# Learned estimates of DFT results for materials that may not exist (not simulated directly)

the interface between Cd3Nb and amorphous HfSiO4, interfacial oxygen 2 nm⁻² was studied in ML-DFT-r2SCAN (remark: a learned potential made the glass; this method failed a lab check), where its effective work function equals 4.45 eV.
Se3 Zr4 in C2/m, No. 12 was studied in ML-DFT-PBEsol, where its bulk modulus equals 100 GPa.
the CdSeTe (Te content 62.5%)/CdTe heterojunction on Cd0.5625Mg0.4375Te(001) was studied in ML-HSE06 + SOC (remark: this method failed a lab check), where its electron barrier from the first layer into the second equals 0.32 eV.
A Ni_{i} center in Ag3 S2 Sb1 Se2 in C2, No. 5 was studied in an ML model of the study of a defect (r2SCAN+rVV10, against HSE06's band edges) (remark: further charges may be stable), where its defect's formation energy in mid-gap, under the growth that favours it equals 1.29 eV.
Ca1 O7 Pt1 Sr1 Y2 in P21/c, No. 14 was studied in ML-DFT-r2SCAN, where its hole mass equals 2.54 m_e.
Within ML-r2SCAN+rVV10 with HSE06 band edges, an AlN(11-20) (P63mc)/HfO2(010) (Pbca) stack is found to have a valence offset (film less substrate) of 0.99 eV.
Ag(001) in contact with α-cristobalite-structured SiO2(001) was studied in ML-r2SCAN+rVV10 with HSE06 band edges, where its electron barrier equals 3.43 eV.
Within ML-DFT-r2SCAN, Pt alloyed with F (T = 900 K) is found to have a free energy of segregation to grain boundaries of -0.57 eV.
Co15 Ga4 Ni3 Sn1 (112) in I4mm, No. 107 was studied in ML-DFT-PBEsol, where its surface energy equals 2.13 J/m2.
the interface between LaTi and amorphous HfSiO4 was studied in ML-DFT-r2SCAN (remark: a learned potential made the glass), where its unrelaxed work of separation equals 2.62 J/m².
Within ML-DFT-r2SCAN, Y6Ti3Mn8Sn2Hg2 in P4/mmm is found to have a plasma frequency of 2.06 eV.
Within ML-r2SCAN+U, As2 Ca1 O4 (001) in P21/c, No. 14 (from the bulk band edges) is found to have an ionization energy of 6.04 eV.
Within ML-DFT-r2SCAN, Al4 Se4 Sn1 in P4332, No. 212 is found to have an electronic permittivity of 6.73.
Si13.1P11.7La4.7Ca4O66.5 glass was studied in ML-r2SCAN+rVV10 (remark: a learned potential made the glass), where its formation energy equals -2.96 eV/atom.
C16H20CaO12As2 in P-1 was studied in ML-r2SCAN+rVV10, where its hole mass equals 9.1 m_e.
Within ML-r2SCAN+rVV10, ordered GaTe0.75S0.25 in P63/mmc, No. 194 is found to have a bulk modulus of 27.6 GPa.
Within ML-RPBE, Ca4 Ge4 Tm3 (121) in Immm, No. 71 is found to have an adsorption energy of N by RPBE of -1.65 eV.
Pm-3m SrMnO3(100) on P21/m TiS3(001) was studied in ML-r2SCAN+rVV10 (remark: this method failed a lab check), where its work of separation equals 0.53 J/m².
Al2 Fe2 Pt1 Te1 Zr2 in P-4m2, No. 115 was studied in ML-DFT-r2SCAN, where its bulk modulus equals 132 GPa.
Within ML-r2SCAN+rVV10 with HSE06 band edges, a MgI2(0001) (P-3m1)/ZnTe(110) (F-43m) stack is found to have a valence offset (film less substrate) of -1.39 eV.
Within ML-r2SCAN+rVV10, Bi(0001) in contact with YTaO4(010) (remark: this method failed a lab check) is found to have a work of separation of 0.31 J/m².
Within ML-r2SCAN+rVV10, a NdS(100) (Fm-3m)/Ca2Al2O5(010) (Ima2) junction (remark: this method failed a lab check) is found to have a work of separation of 1.21 J/m².
Within ML-r2SCAN+rVV10, monolayer SnO/AuAl2(111) is found to have a unrelaxed work of separation of 0.81 J/m².
Within ML-DFT-r2SCAN, B4 Ba1 Se7 in Pmn21, No. 31 is found to have an estimated band gap of 2.60 eV.
Within ML-DFT-HSE06, an O_{Bi} center in Bi2 Mg2 Sr1 in P-3m1, No. 164 (remark: further charges may be stable) is found to have a transition level above valence band (0/-1) of 0.96 eV.
the ScGa2/GaN(0001) interface was studied in ML-DFT-r2SCAN, where its interface energy equals 0.54 J/m².
Within ML-DFT-r2SCAN, Br1 F1 Sn1 in P212121, No. 19 is found to have an electronic permittivity by r2SCAN of 4.08.
A N_{O} center in Ca1 La2 O4 in Pmna, No. 53 was studied in ML-DFT-HSE06 (remark: further charges may be stable), where its transition level above valence band (0/-1) equals 2.05 eV.
Within ML-r2SCAN+rVV10, At3 Br13 La3 Rb1 Sb2 in P21/m, No. 11 is found to have a mean electron mass of 2.52 m_e.
Within ML-DFT-r2SCAN, the interface between Zn3Re and amorphous SiO2 (remark: a learned potential made the glass; this method failed a lab check) is found to have an effective work function of 3.90 eV.
O2 Sb3 Se3 in I4/mmm, No. 139 was studied in ML-r2SCAN+rVV10, where its estimated band gap equals 0.00 eV.
O migration by the vacancy mechanism in Y2Ni2O5 in P-1 (charge: -2, path: the easiest) was studied in ML-HSE06 on a learned potential's paths, where its migration barrier equals 0.79 eV.